Values estimated by a neural network for materials that may not exist (not simulated directly).

According to ML-DFT-HSE06, CsRbSc2F8 (#99) has a predicted E_gap of 8.3 eV.